crystal & method & remark & result \\
\hline
amorphous SiO$_2$–HfO$_2$ dielectric stack incorporating a layer of Bi–Li–O with cation fractions of 50% Bi and 50% Li & ML-r²SCAN & a learned potential made the glass; this method failed a lab check; the HfO2 is largely crystalline & gate threshold voltage shift -0.961 V \\
BaHf$_{0.5}$Ge$_{0.5}$O$_3$/AgNbTe$_3$ interface on a (001) Ba$_{0.5}$Pb$_{0.5}$Sn$_{0.5}$Ti$_{0.5}$O$_3$ substrate & an ML model of a dielectric-dependent hybrid with spin–orbit coupling & this method failed a lab check & conduction band offset E$_c$(AgNbTe$_3$) − E$_c$(BaHf$_{0.5}$Ge$_{0.5}$O$_3$) -2.52 eV \\